Q: What does ML-r²SCAN+rVV10 give for CsTaCrSe2S2 (space group P-1)?
A: The shear modulus is 17.0 GPa.

Task: estimate the ML-r²SCAN+rVV10 result for B14Bi2Mg3 (space group No. 6).
Answer: shear modulus 79 GPa

Task: estimate the ML-r²SCAN result for BaP8Ti6Zr (space group No. 89).
Answer: shear modulus 63 GPa

Q: What does ML-r²SCAN give for Co6Te16IrRh (space group C2/m)?
A: The shear modulus is 32.3 GPa.

Task: estimate the ML-r²SCAN+U result for RbGdMo2O8 (rubidium gadolinium bis(molybdate)) (space group No. 15).
Answer: shear modulus 35.1 GPa

Q: What does ML-r²SCAN give for Al4Ge3O12 (space group P2/m)?
A: The shear modulus is 113 GPa.

Task: estimate the ML-r²SCAN+rVV10 result for FrS8Sc3Tl2U (space group No. 7).
Answer: shear modulus 24.0 GPa

Task: estimate the ML-r²SCAN result for PPt3Si4Yb4 (space group No. 146).
Answer: shear modulus 45.0 GPa